# A fitted model's guesses for real and hypothetical materials (not calculations)

With ML-r2SCAN meta-GGA, we obtain for WNbSr2N5 in Cmc21 a Debye temperature from the first moment of the phonon density of states of 679 K. Calculations on Hf3ZrN3 in I-43m with ML-r2SCAN meta-GGA yield an ε″ (interband, 3 eV) of 9. With ML-r2SCAN+rVV10 and r2SCAN, we obtain for Y4Fe3S in Ima2 a maximum longitudinal piezoelectric voltage coefficient of 49 mV m/N. With ML-r2SCAN+rVV10 shifted to the HSE06 gap, we obtain for Rb6NbVMoC6O20 in P21/c a real part of the complex refractive index at 589 nm of 1.7.